Surrogate-model predictions

Im-3m Ta(110) with an I4/mcm Mo2B(001) overlayer was studied in ML-estimated r²SCAN+rVV10, where its interface separation energy equals 5.7 J m-2. I-43m Ca4Al6O13(100) with an I4/mmm Gd2BiO2(001) overlayer was studied in ML-estimated r²SCAN+rVV10 (remark: this method failed a lab check: work of separation), where its interface separation energy equals 1.91 J m-2. Cc Cu2GeS3(010) on F-43m CdTe(110) was studied in ML-estimated r²SCAN+rVV10, where its interface separation energy equals 0.36 J m-2. Within ML-estimated r²SCAN+rVV10, I4/mcm Ta2B(001) with a P42/mnm CrO2(100) overlayer is found to have an interface separation energy of 3.77 J m-2. Within ML-estimated r²SCAN+rVV10, P63/mmc Nb2GaC(0001) on Pnma NiGe(001) is found to have an interface separation energy of 3.68 J m-2. Pm-3n V3Sb(100) with a P-421c Pd4Se(001) overlayer was studied in ML-estimated r²SCAN+rVV10, where its interface separation energy equals 4.33 J m-2. Within ML-estimated r²SCAN+rVV10, R-3c Al2O3(01-12) with an I4/mcm Mo5Ge3(100) overlayer (remark: this method failed a lab check: work of separation) is found to have an interface separation energy of 1.45 J m-2. Cmcm DyCl3(010) with an I4/mmm In(101) overlayer was studied in ML-estimated r²SCAN+rVV10 (remark: this method failed a lab check: work of separation), where its interface separation energy equals 0.38 J m-2. Within ML-estimated r²SCAN+rVV10, P6222 TaGe2(0001) on Fm-3m YH2(111) is found to have an interface separation energy of 2.38 J m-2. the Ti2N(110)–Pd(111) interface was studied in ML-estimated r²SCAN+rVV10 (remark: this method has passed no lab check, and failed one on pairs that react), where its work of interfacial separation per unit area equals 4.33 J m-2. Within ML-estimated r²SCAN+rVV10, Fd-3m PrPt2(111) on Ccce AuSn4(110) is found to have an interface separation energy of 2.48 J m-2. Pnma HfSi(210) with a P6/mmm BaAg5(11-21) overlayer was studied in ML-estimated r²SCAN+rVV10, where its interface separation energy equals 1.82 J m-2.